## Ge2Si4V3 (space group Fmmm), (131) face
ML-DFT (r2SCAN) results
work function: 4.43 eV

## As6Cs3Ge3S9Se4 (space group P-4)
ML-HSE06 with spin-orbit coupling where it matters, over all directions results
mean electron mass: 1.51 m_e

## ZnC2 (space group P42/mnm), Zn migration by the vacancy mechanism, charge: 3, path: the easiest
ML-HSE06 on a learned potential's paths results
migration barrier: 0.63 eV

## Mn-Al-Sn-Au compound Mn3Al4Sn4Au3 (space group P63mc)
ML-DFT (r2SCAN) results
bulk modulus: 83 GPa

## TaC (space group P-62m)
ML-r²SCAN, quasi-harmonic to first order results
mean linear thermal expansion at 300 K by r2SCAN: 4.9 10⁻⁶/K

## rubidium beryllium fluoride RbBeF3 (space group P212121), (001) face, from the bulk band edges
ML-hybrid DFT (HSE06) results
ionization energy: 9.41 eV

## AlAs0.75Sb0.25/In0.5Al0.125Ga0.375As0.6875Sb0.3125 on AlAs(001)
ML-HSE06 + spin-orbit coupling results
remark: this method failed a lab check
electron barrier from the first layer into the second: -0.20 eV

## Hf6O5F19 (space group P1)
ML-r²SCAN+U+rVV10 results
hole mass: 15.4 m_e

## O6P2Pt (space group Pmna), (001) face
ML-DFT (r2SCAN) results
surface energy: 0.94 J/m2

## film of orthorhombic Sb2Se3(101) on orthorhombic SiS2(010)
ML-r²SCAN+rVV10 with HSE06 band edges results
valence offset (film less substrate): 1.16 eV

## Ba-Mg-Ni compound BaMg2Ni9 (space group R-3m), (10-11) face
ML-DFT (r2SCAN) results
work function: 2.88 eV

## GaAs/Al0.5Ga0.5As0.6875Sb0.3125 on InAs0.5P0.5(001)
ML-HSE06 + spin-orbit coupling results
remark: this method failed a lab check
hole barrier from the first layer into the second: 0.11 eV

## calcium nickel aluminum silicide CaNiAlSi2 (space group I-4m2)
ML-DFT (r2SCAN) results
estimated band gap: 0.00 eV

## C14H18N4O12Zn (space group P-1)
ML-DFT (r2SCAN) results
estimated band gap: 2.59 eV

## Sr-Ca-Al-Zn compound Sr2Ca2Al3Zn3 (space group P3)
ML-DFT (r2SCAN) results
energy of formation: -0.25 eV/atom

## thorium nickel palladium oxide ThNi8Pd3O16 (space group C2/c)
ML-DFT (r2SCAN) results
hole mass: 3.7 m_e

## Hg-Rh compound HgRh (space group R-3m)
ML-DFT (r2SCAN) results
remark: without LO-TO splitting
top optical phonon: 208 cm-1

## Al host with La solute at T = 650 K
ML-DFT (r2SCAN) results
free energy of segregation to grain boundaries: -1.80 eV

## CdGa4As4Se (space group R3m), As on Se's site
ML-DD-RSH-CAM results
remark: further charges may be stable
transition level above valence band (0/-1): 0.18 eV

## ordered MgSn0.5Ge0.5N2 (space group Pmn21), Al substituting for Sn
ML-hybrid DFT (HSE06) results
remark: further charges may be stable
transition level above valence band (0/-1): 0.70 eV

## B2S15Se4Si2 (space group Ibam)
ML-DFT (r2SCAN) results
hole mass: 3.5 m_e

## P42/mnm MoO2(100) on R-3m AgInO2(01-12)
ML-r²SCAN+rVV10 results
remark: this method failed a lab check
work of separation: 0.94 J/m²

## Sr4Ta2O9 (space group P63/m)
ML-DFT (r2SCAN) results
hole mass: 7.8 m_e

## NiSi2(110) contact to ML GaTe
ML-r²SCAN+rVV10 with HSE06 band edges results
remark: this method failed a lab check
electron barrier: 0.86 eV